Estimates for ideal, clean interfaces

P6_3/mmc Ti(10-10) deposited on Pnma Cd2GeAs4(100); ML-predicted r2SCAN+rVV10 (remark: this method failed a lab check: work of separation); work of interfacial separation 3.37 J/m^2
Fm-3m LiH(100) deposited on Fd-3m Ge(110); ML-predicted r2SCAN+rVV10; work of interfacial separation 0.46 J/m^2
P6_3/mmc InGaO3(0001) deposited on R-3m B6P(0001); ML-predicted r2SCAN+rVV10; work of interfacial separation 3.12 J/m^2
Fm-3m ZrB12(110) deposited on Cmcm TiSi2(021); ML-predicted r2SCAN+rVV10; work of interfacial separation 2.86 J/m^2
C2/m CuNbO3(110) deposited on I4/mmm SnF4(001); ML-predicted r2SCAN+rVV10; work of interfacial separation 0.45 J/m^2
P21/m ZrTe3(001) on Fd-3m YRh2(100); ML-predicted r2SCAN+rVV10; work of interfacial separation 1.72 J/m^2
Pmmn Ag3Sn(100) deposited on Cmcm TlI(010); ML-predicted r2SCAN+rVV10 (remark: this method failed a lab check: work of separation); work of interfacial separation 0.52 J/m^2
P6_3/mmc Ru(0001) deposited on P6_3/mmc Lu(10-10); ML-predicted r2SCAN+rVV10; work of interfacial separation 4.27 J/m^2